Surrogate-model predictions for materials that may not exist (not first-principles results)

Calculations on RbKSnSi3As6 (C2/c) with ML-r²SCAN yield an estimated band gap of 1.00 eV.